## C12H8CoN2O6 (C2/c, No. 15)
ML-r²SCAN+rVV10 results
dE_g/dP: -23 meV/GPa

## Y2(SeO3)(SeO4)(TeO3) (P21/c, No. 14), (100) face
ML-r²SCAN results
predicted surface bandgap E_g: 4.38 eV

## YIrSi (Pnma, No. 62)
ML-r²SCAN results
R at λ = 650 nm: 42.6 %

## La2PtAl (Amm2)
ML-r²SCAN results
largest intraband plasma frequency: 3.52 eV